1. Tm2O3/InGaAs2 heterojunction: ML-r2SCAN with hybrid band edges (remark: a learned potential made the glass; this method failed a lab check; 4f levels left out) electron barrier 2.6 eV
2. HfxSn1−xO2 (x = 0.7)/GaN heterojunction: ML-r2SCAN with hybrid band edges (remark: a learned potential made the glass; this method failed a lab check) electron barrier 0.6 eV